Estimates from a network trained on simulations for possibly hypothetical materials:

Formula & Space group & Case & Functional & Remark & Result \\
\hline
Y5W2C7 & Cmmm & (110) facet & ML-r²SCAN & - & surface energy 1.65 J/m2 \\
P21/c As2Se3(010) on Amm2 KNbO3(010), fit 2 & - & - & ML-r2SCAN+rVV10 with HSE06 band edges & - & valence offset (film less substrate) 1.98 eV \\
Sr2Ti4Bi3N2 & I4/mmm & - & ML-r2SCAN+rVV10 & - & formation energy -1.04 eV/atom \\
amorphous AlLaHfTiOx (Al:La:Hf:Ti = 61:19:15:5) & - & - & ML-r2SCAN+rVV10 & a learned potential made the glass & formation energy -3.44 eV/atom \\
CsIn3As3 & Pbam & (010) facet & ML-r²SCAN & - & adsorption energy of H2O by r2SCAN -0.60 eV \\
Mn6GaGe & P4/mmm & - & ML-PBEsol & - & resistivity at 300 K 63 μΩ cm \\
Y3CuO5 & P63/mmc & (10-11) facet, from the bulk band edges & ML-HSE06 & - & ionization potential 4.74 eV \\
La4Rh3 contact on In2AsP(001) & - & - & ML-r²SCAN & - & interface energy -1.45 J/m² \\
Sc2Bi & I4/mmm & - & ML-HSE06 & - & predicted band gap 0.00 eV \\
amorphous Ta59Ir30Si11 & - & - & ML-r²SCAN & a learned potential made the glass & density 16.17 g/cm³ \\
Mg2YAg5S6 & C2/m & - & ML-HSE06 & - & electronic permittivity 6.30 \\
Zn0.875Cd0.125Se0.1875Te0.8125/In0.75Al0.25As0.5P0.5 on GaSb(001) & - & - & ML-HSE06 + spin-orbit coupling & this method failed a lab check & electron barrier from the first layer into the second -0.69 eV \\
Y4Al24Ni3S & P4/mmm & - & ML-r²SCAN & - & bulk modulus 94 GPa \\
amorphous BCaOx (B:Ca = 50:50) & - & - & ML-r²SCAN & a learned potential made the glass & static dielectric constant 9.2 \\
YZr6Sn4 & R-3m & - & ML-r²SCAN & - & resistivity at 300 K 75 μΩ cm \\
Ag host with Hg solute at T = 550 K & - & - & ML-r²SCAN & - & free energy of segregation to grain boundaries -0.14 eV \\
TiRh2Cu & P4/mmm & - & ML-r²SCAN & - & predicted band gap 0.00 eV \\
Li2AlPt2Ag & P4/mmm & - & ML-r²SCAN & - & resistivity at 300 K 5.7 μΩ cm \\
Th3Pd3Sb4 & I-43d & - & ML-r²SCAN & - & static dielectric constant 33.0 \\
Os(0001) on LiYF4(112) & - & - & ML-r2SCAN+rVV10 & this method failed a lab check & work of separation 0.59 J/m² \\
K2TeF2Cl4 & I4/m & - & ML-r2SCAN+rVV10 & - & electron effective mass 1.08 m_e \\
1L PtSe2/Co(0001) & - & - & ML-r2SCAN+rVV10 & - & unrelaxed work of separation 1.48 J/m² \\
RaRuO3 & P63/mmc & (10-12) facet & ML-r²SCAN & - & work function 3.98 eV \\
Li4Sr3Si2N6 & C2 & - & ML-r2SCAN, quasi-harmonic to first order & - & mean linear thermal expansion at 300 K by r2SCAN 12.4 10⁻⁶/K \\
CrZr3O8 & R-3m & - & ML-HSE06 & - & predicted band gap 1.78 eV \\
Ba2Se3 & I41md & - & ML-HSE06 & - & electronic permittivity 5.70 \\
amorphous As48Ge25Se18Te9 & - & - & ML-r2SCAN+D3 & a learned potential made the glass & formation energy 0.04 eV/atom \\
copper aluminum diselenide & Pmc21 & fluorine at the selenium position (F_Se), in the growth that favours it most & ML-r2SCAN+rVV10 with HSE06 band edges & further charges may be stable & formation energy with Fermi level in mid gap 2.26 eV \\
Pt3GaSi2 & P21/m & (10-1) facet & ML-r²SCAN & - & work function 4.78 eV \\
amorphous AlZrLaOx (Al:Zr:La = 62:28:10) & - & - & ML-r2SCAN+rVV10 & a learned potential made the glass & formation energy -3.42 eV/atom \\
LiCdAl3As4 & P-43m & - & ML-r²SCAN & - & electronic permittivity by r2SCAN 8.7 \\
Mn4RuMg5 & P4/m & (211) facet & ML-r²SCAN & - & surface energy 1.24 J/m2 \\